compound & space group & theory & result \\
\hline
monoclinic MgMnO$_{7}$P$_{2}$ & #5 & ML-r2SCAN+U & bulk modulus 129 GPa \\
HfTi$_{6}$P$_{7}$IrPt$_{3}$ & #147 & ML-hybrid DFT (HSE06) & estimated band gap 0.00 eV \\